crystalline WZrN$_{2}$ on Al$_{2}$O$_{3}$, with 4.5 O/nm² at the interface by ML-r2SCAN (remark: a learned potential made the glass; this method failed a lab check) -> effective work function 4.70 eV
crystalline PtNbC2 on amorphous ZrO2 with 4.5 O/nm² between them by ML-r2SCAN (remark: a learned potential made the glass; this method failed a lab check) -> effective work function 4.14 eV
largely disordered Al$_{3}$W on HfO$_{2}$, with 2 O/nm² at the interface by ML-r2SCAN (remark: a learned potential made the glass; this method failed a lab check) -> effective work function 3.70 eV
Cd$_{3}$Au on ZrO$_{2}$ by ML-r2SCAN (remark: a learned potential made the glass; this method failed a lab check) -> effective work function 3.98 eV
La on Al$_{2}$O$_{3}$ by ML-r2SCAN (remark: a learned potential made the glass; this method failed a lab check) -> effective work function 3.46 eV
crystalline Ta$_{3}$MoC$_{4}$ on ZrO$_{2}$, with 7 O/nm² at the interface by ML-r2SCAN (remark: a learned potential made the glass; this method failed a lab check) -> effective work function 4.05 eV
BaSi on amorphous Al2O3 with 2 O/nm² between them by ML-r2SCAN (remark: a learned potential made the glass; this method failed a lab check) -> effective work function 3.25 eV
ReZn on SiO$_{2}$ by ML-r2SCAN (remark: a learned potential made the glass; this method failed a lab check) -> effective work function 3.93 eV
Os$_{3}$Be on ZrO$_{2}$, with 7 O/nm² at the interface by ML-r2SCAN (remark: a learned potential made the glass; this method failed a lab check) -> effective work function 4.81 eV
Tl$_{3}$Co on HfO$_{2}$, with 4.5 O/nm² at the interface by ML-r2SCAN (remark: a learned potential made the glass; this method failed a lab check) -> effective work function 4.76 eV
Pt$_{3}$Ca on Al$_{2}$O$_{3}$ by ML-r2SCAN (remark: a learned potential made the glass; this method failed a lab check) -> effective work function 3.94 eV
Al3Cr on amorphous HfO2 by ML-r2SCAN (remark: a learned potential made the glass; this method failed a lab check) -> effective work function 3.45 eV
crystalline HfWN$_{2}$ on SiO$_{2}$ by ML-r2SCAN (remark: a learned potential made the glass; this method failed a lab check) -> effective work function 4.56 eV
crystalline Nb$_{3}$Hf on ZrO$_{2}$, with 2 O/nm² at the interface by ML-r2SCAN (remark: a learned potential made the glass; this method failed a lab check) -> effective work function 3.64 eV
Ir$_{3}$Al on Al$_{2}$O$_{3}$ by ML-r2SCAN (remark: a learned potential made the glass; this method failed a lab check) -> effective work function 4.60 eV
crystalline Al$_{3}$Ti on Al$_{2}$O$_{3}$, with 4.5 O/nm² at the interface by ML-r2SCAN (remark: a learned potential made the glass; this method failed a lab check) -> effective work function 3.55 eV
Hf$_{3}$Y on Al$_{2}$O$_{3}$ by ML-r2SCAN (remark: a learned potential made the glass; this method failed a lab check) -> effective work function 3.48 eV
largely disordered Zr$_{3}$Ni on HfO$_{2}$ by ML-r2SCAN (remark: a learned potential made the glass; this method failed a lab check) -> effective work function 3.56 eV
HfLu on ZrO$_{2}$, with 4.5 O/nm² at the interface by ML-r2SCAN (remark: a learned potential made the glass; this method failed a lab check) -> effective work function 3.48 eV
largely disordered CrMg on amorphous HfO2 with 2 O/nm² between them by ML-r2SCAN (remark: a learned potential made the glass; this method failed a lab check) -> effective work function 3.43 eV
Al$_{3}$Cd on SiO$_{2}$ by ML-r2SCAN (remark: a learned potential made the glass; this method failed a lab check) -> effective work function 3.82 eV
Al3Y on amorphous SiO2 by ML-r2SCAN (remark: a learned potential made the glass; this method failed a lab check) -> effective work function 3.66 eV
crystalline Zr$_{3}$HfN$_{4}$ on Al$_{2}$O$_{3}$ by ML-r2SCAN (remark: a learned potential made the glass; this method failed a lab check) -> effective work function 4.02 eV
crystalline Pt$_{3}$Hf on HfO$_{2}$ by ML-r2SCAN (remark: a learned potential made the glass; this method failed a lab check) -> effective work function 4.50 eV
AgRu on amorphous SiO2 by ML-r2SCAN (remark: a learned potential made the glass; this method failed a lab check) -> effective work function 3.94 eV
Sc$_{3}$Ti on ZrO$_{2}$ by ML-r2SCAN (remark: a learned potential made the glass; this method failed a lab check) -> effective work function 3.60 eV
crystalline Al on SiO$_{2}$ by ML-r2SCAN (remark: a learned potential made the glass; this method failed a lab check) -> effective work function 3.87 eV
Ru$_{3}$Ir on HfO$_{2}$ by ML-r2SCAN (remark: a learned potential made the glass; this method failed a lab check) -> effective work function 4.44 eV
crystalline Rh3Pt on amorphous HfSiO4 by ML-r2SCAN (remark: a learned potential made the glass; this method failed a lab check) -> effective work function 5.34 eV
crystalline TaAlC$_{2}$ on Al$_{2}$O$_{3}$, with 2 O/nm² at the interface by ML-r2SCAN (remark: a learned potential made the glass; this method failed a lab check) -> effective work function 3.77 eV
crystalline Mo3WC4 on amorphous HfO2 with 4.5 O/nm² between them by ML-r2SCAN (remark: a learned potential made the glass; this method failed a lab check) -> effective work function 4.43 eV
crystalline Si on Al$_{2}$O$_{3}$, with 7 O/nm² at the interface by ML-r2SCAN (remark: a learned potential made the glass; this method failed a lab check) -> effective work function 3.99 eV